Task: estimate the ML-r²SCAN+rVV10 result for a PbBrF(001)/ZrS₂(0001) junction (remark: this method failed a lab check).
Answer: ideal work of separation (W_sep) 0.2 J/m²

Q: What does ML-r²SCAN+rVV10 give for a WS₂(0001)/Rb₂PtS₂(001) junction (remark: this method failed a lab check)?
A: The ideal work of separation (W_sep) is 0.4 J/m².

Task: estimate the ML-r²SCAN+rVV10 result for Fm-3m CdF2(110) on Fm-3m ZrO2(111) (remark: this method failed a lab check).
Answer: ideal work of separation (W_sep) 1.3 J/m²

Q: What does ML-r²SCAN+rVV10 give for a GeSb₂Te₄(0001)/BaHI(001) junction (remark: this method failed a lab check)?
A: The ideal work of separation (W_sep) is 0.2 J/m².